# Learned estimates of DFT results

crystal	symmetry	system	theory	result
ZnAl2GeN4	I-42m	(102) surface	ML-RPBE	RPBE adsorption energy of CO -0.96 eV
PaRu3B	Pm-3m	(100) slab	an ML model of the study of adsorption in HSE06+D4 (starting from r2SCAN's structures)	ΔE_ads(OH) at the HSE06-D4 level -1.53 eV
Sc4Cr2O9	P-3c1	(10-10) slab	ML-RPBE	RPBE adsorption energy of OH -0.14 eV
Ti11Pb5	Pm-3m	(100) slab	ML-RPBE	Ead of O using RPBE -3.13 eV
FePb2Sb	P4/nmm	(001) surface	ML-r2SCAN	E_ads of NH3 (r2SCAN) -0.21 eV
Pd3Hg	P6_3/mmc	(11-24) slab	an ML model of the study of adsorption in HSE06+D4 (starting from r2SCAN's structures)	ΔE_ads of O (HSE06-D4) 1.64 eV
VFe	Pm-3m	(111) slab	ML-RPBE	Ead of N using RPBE -1.92 eV
CdPt2Se3	P-3m1	(10-10) slab	ML-RPBE	Ead of H using RPBE -0.01 eV
HfU4N5	R-3m	(10-14) slab	ML-RPBE	RPBE adsorption energy of NH3 -0.56 eV
Sc3CoC4	Immm	(100) slab	ML-r2SCAN	meta-GGA (r2SCAN) adsorption energy for *O -2.79 eV
YRuB	P4/nmm	(001) surface	ML-RPBE	RPBE adsorption energy of CO -1.94 eV
Ru3PtN	Pm-3m	(100) slab	ML-RPBE	Ead of H using RPBE -0.41 eV
Sb2BP	I-42d	(101) slab	an ML model of the study of adsorption in HSE06+D4 (starting from r2SCAN's structures)	ΔE_ads(CO) at the HSE06-D4 level -1.20 eV
BaRhPtIn2	P4/nmm	(102) slab	ML-BEEF-vdW, on RPBE's structures	energy of adsorption Ead of oxygen at the BEEF-vdW level -0.18 eV
ZnCr2O6	C2/m	(001) slab	ML-RPBE	Ead of C using RPBE 4.38 eV
ZrGa2Te	P1	(001) slab	ML-RPBE	Ead of Cl using RPBE -0.76 eV
Au5Bi	Cmmm	(100) slab	an ML model of the study of adsorption in HSE06+D4 (starting from r2SCAN's structures)	ΔE_ads of H (HSE06-D4) 0.05 eV
Pd6GaAs	P4/mmm	(113) slab	ML-r2SCAN	meta-GGA (r2SCAN) adsorption energy for *S -1.59 eV
W11Ti5	Pm	(10-1) surface	ML-RPBE	Ead of O using RPBE -2.46 eV
Co2TiMg	Fm-3m	(110) slab	ML-RPBE	Ead of N using RPBE -1.57 eV
CuInGe2P4	P-42c	(201) slab	ML-RPBE	Ead of H using RPBE -0.50 eV
Cu2SrGeTe4	I-42m	(103) slab	an ML model of the study of adsorption in HSE06 (starting from r2SCAN's structures)	O adsorption energy (HSE06) 1.03 eV
magnesium tungstate (MgWO4)	Cm	(001) slab	an ML model of the study of adsorption in HSE06+D4 (starting from r2SCAN's structures)	ΔE_ads(CO) at the HSE06-D4 level -0.47 eV
BaLa2MgS5	I4/mcm	(001) slab	an ML model of the study of adsorption in HSE06 (starting from r2SCAN+rVV10's structures)	O adsorption energy (HSE06) 1.22 eV